| Compound | Space group | Case | Functional | Remark | Result |
|---|---|---|---|---|---|
| rhombohedral BaCa₂N₂ | R3m | - | ML-DFT-r2SCAN | - | binding energy of the hole polaron 153 meV |
| orthorhombic O₃PrSc | - | (011) slab | ML-r2SCAN+rVV10 | 4f levels left out | predicted band gap at the surface 4.01 eV |
| orthorhombic Cd₅Hg₇ | Cmme | - | ML-DFT-r2SCAN | - | absorption cross section per particle volume (C_abs/V) for a small sphere immersed in water, 400 to 700 nm 8.22 μm²/μm³ |
| monoclinic In₂NiSm | Cm | - | ML-DFT-r2SCAN | - | vibrational energy at 0 K 21.9 meV per atom |
| P3221 SiO2(10-10) on I-42d CaGeN2(001) | - | - | ML-r2SCAN+rVV10 with HSE06 band edges | - | conduction band step from CaGeN₂ to SiO₂ 1.28 eV |
| monoclinic ordered Sr₁.₅Ba₀.₅Ni | C2/m | - | ML-r2SCAN+rVV10 | - | DOS at the Fermi level 0.68 per eV per atom |
| orthorhombic Ba₂Ga₃Pt | Pmm2 | - | ML-DFT-r2SCAN | - | localized surface plasmon resonance quality factor −ε1/ε2 at 633 nm 0.51 |
| orthorhombic Al₂InPdPt₂Zr₃ | Amm2 | - | ML-DFT-r2SCAN | - | optical reflectivity R at 550 nm 55.6 % |
| triclinic CuNi₇Rh₂ | P1̄ | - | ML-DFT-r2SCAN | - | interband part of Im ε(ω) at a photon energy of 1.25 eV 43.8 |
| tetragonal Ba₂CuGe₄Mg₃ | P4̄m2 | - | ML-DFT-r2SCAN | - | unscreened intraband plasma energy 4.05 eV |
| orthorhombic CuFO | Pmmn | - | ML-DFT-HSE06 | - | predicted SOC-corrected band gap 1.61 eV |
| orthorhombic HgMoO₄ | Pmn2₁ | - | ML-DFT-r2SCAN | - | hole effective mass along the c axis 2.61 m_0 |
| tetragonal GaPd₅Sn | P4/mmm | - | ML-DFT-r2SCAN | - | absorption cross section per particle volume (C_abs/V) for a small sphere immersed in water, 700 to 1350 nm 4.67 μm²/μm³ |
| hexagonal CaLiMg | P6̄m2 | - | ML-DFT-r2SCAN | - | absorption cross section per particle volume (C_abs/V) for a small sphere immersed in water, 400 to 700 nm 49.3 μm²/μm³ |
| orthorhombic Au₂Ge₃La₈S₁₆Tl₆ | Fddd | - | ML-DFT-r2SCAN | - | sum of infrared (IR) band intensities 9916 km/mol |
| triclinic Ac₂AsS₆Sb | P1̄ | evaluated at temperature T = 300 K | ML-DFT-r2SCAN | - | lattice component of thermal diffusivity 0.76 mm²/s |
| tetragonal Gd₂SeSi | I4₁/amd | - | ML-r2SCAN+rVV10 | - | DOS at the Fermi level 0.145 per eV per atom |
| RbBaMn2Sb2Te2As2 | Pmmm | - | ML-DFT-r2SCAN | - | single-crystal elastic constant C33 51 GPa |
| monoclinic Al₄La₄O₁₄Ti | P2₁/c | - | ML-DFT-r2SCAN | - | conduction-band Fröhlich electron–phonon coupling constant 9.0 |
| tetragonal NpP₂S₆ | P4₂/m | - | ML-r2SCAN+rVV10 shifted to the HSE06 gap | - | Δn (long-wavelength limit) 0.206 |
| hexagonal AsMg₃Na₃Sb₂ | P6̄2m | - | ML-r2SCAN+rVV10 shifted to the HSE06 gap | - | refractive index at 589 nm 3.47 |
| SrGe(SeO4)2 | R-3m | - | ML-DFT-r2SCAN | - | bulk modulus B 64 GPa |
| orthorhombic Li₃NaO₂₄U₄V₄ | Pmna | - | ML-DFT-r2SCAN | - | predicted SOC-corrected band gap 2.02 eV |
| KAgMnS2 | I-4m2 | - | ML-DFT-r2SCAN | - | energy of the lowest non-ferromagnetic order relative to the ferromagnetic state -122 meV per magnetic atom |
| amorphous Zr50Ti20Al19Hf11 oxide | - | - | ML-r2SCAN with HSE06's shift | a learned potential made the glass; this method failed a lab check | refractive index at 633 nm 2.146 |
| trigonal BiCl₆CsMn | P312 | - | ML-r2SCAN+rVV10 shifted to the HSE06 gap | - | theoretical maximum power conversion efficiency of a 0.5 μm thick solar cell from direct absorption 0.0 % |
| monoclinic Na₂P₂S₆Ti | C2/m | - | ML-r2SCAN+SOC | - | spin-splitting parameter α of the valence band 0.0000 eV Å |
| monoclinic AlCuSe₃Zn | Cm | - | ML-DFT-r2SCAN | - | max. longitudinal piezo coefficient e 0.10 C/m2 |
| monoclinic GaIn₂Si₂Sr₄ | Pm | - | ML-DFT-r2SCAN | - | single-crystal elastic constant C44 28.2 GPa |
| rhombohedral Ir₂Sn₂SrZn₂ | R3̄m | - | ML-DFT-r2SCAN | - | T_lum (film thickness 10 nm) 33.8 % |
| Sr3CaAc2O12 | P4/mmm | - | ML-r2SCAN+rVV10 shifted to the HSE06 gap | - | refractive index in the long-wavelength limit 1.83 |
| monoclinic LiO₆PW | C2 | - | ML-DFT-r2SCAN | - | calculated density 4.99 g/cm3 |